Machine-learning estimates for possibly hypothetical materials:

Au(111)/AlF$_3$(10$\bar{1}$0) (rhombohedral trifluoride structure) interface by ML-r2SCAN+rVV10 (remark: this method failed a lab check) -> ideal work of separation (W$_{sep}$) 0.20 J/m²
cubic SnInMn$_6$ in Pm$\bar{3}$ by ML-DFT-r2SCAN -> bulk modulus B 70 GPa
orthorhombic Sn$_4$Pd$_2$Mg$_5$ in Pbam by ML-DFT-r2SCAN -> bulk modulus B 64 GPa
amorphous Si62Au38 oxide by ML-DFT-r2SCAN (remark: a learned potential made the glass) -> ΔE$_f$ -2.35 eV per atom
two-layer CuI$_2$ by ML-r2SCAN+rVV10 (remark: this method failed a lab check) -> interfacial work of separation 0.241 J/m²
orthorhombic BaCaO₆Sn₂ in Pmmn, (103) slab by ML-DFT-r2SCAN -> surface energy per unit area 1.27 J/m²
Na3TaTe4 in Pnma, (011) surface by ML-r2SCAN+rVV10 -> surface energy per unit area 0.26 J/m²
orthorhombic RhFeMn$_6$ in Cmmm by ML-DFT-r2SCAN -> plasma frequency 3.11 eV
tetragonal Tl$_2$SBr$_4$ in I4/mmm by ML-HSEsol -> static dielectric constant κ 17.3
trigonal TiLi$_2$Cl$_6$ in P$\bar{3}$1m by ML-r2SCAN+rVV10 -> average electron effective mass 7.3 mₑ
rossite (CaV$_2$O$_6$·4H$_2$O) by ML-DFT-r2SCAN -> average electron effective mass 11.1 mₑ
AcTc2O8Br in C2/m by ML-DFT-r2SCAN -> m$_h$* 7.1 mₑ
Li5CaTi in R3m by ML-DFT-r2SCAN -> bulk modulus B 19.1 GPa
orthorhombic BaSiN$_2$(010)/orthorhombic GeSe(001) heterointerface by ML-r2SCAN+rVV10 with HSE06 band edges -> valence band offset of BaSiN$_2$ with respect to GeSe 0.51 eV
V3MoC4 in P63/mmc by ML-DFT-r2SCAN -> bulk modulus B 343 GPa
Ba9Ca3As4P4 in Pnma, neutral P vacancy, P-rich by ML-r2SCAN+rVV10 -> E$_f$ 3.57 eV